Note: every value here is a machine-learned estimate of the named method's result; none was calculated or measured. Some random noise has been added.

For one cobalt atom in an interstitial position at an interface site in the W/Si (100) stack (remark: an idealized interface), ML-r2SCAN gives the interfacial segregation energy as about -1.95 eV.
The bulk-to-interface segregation energy that ML-r2SCAN assigns to an extra tantalum atom between lattice sites at the interface between PdGe and Si (100) (remark: an idealized interface) is about -2.3 eV.
The ML-r2SCAN data give the dopant segregation energy (best interface site relative to the semiconductor interior, negative if the interface is preferred) for an interface between Zr0.9Y0.1O1.95 and Si (100) containing selenium on the Si sublattice (remark: an idealized interface; a learned potential made the glass) as -1.1 eV.
If you need the minimum segregation energy (interface minus semiconductor interior, at the most favourable site) for the Co_i defect at the Si (100) face beneath a layer of La5Si3 (remark: an idealized interface), ML-r2SCAN gives -1.9 eV.
The dopant segregation energy (best interface site relative to the semiconductor interior, negative if the interface is preferred) that ML-r2SCAN assigns to the TiCu2Al/Si (110) heterointerface hosting an extra lithium atom between lattice sites (remark: an idealized interface) is -1.0 eV.
